1. AgCaVO4 (space group Pnma): ML-r2SCAN meta-GGA hole mass 3.4 mₑ